Crystal; Functional; Remark; Electron injection barrier [eV]
CuAl–Cd2SeTe(001) interface; ML-r²SCAN with HSE06 band edges; this method failed a lab check; -0.12
YSe–4H-SiC(0001) interface; ML-r²SCAN with HSE06 band edges; this method failed a lab check; 1.20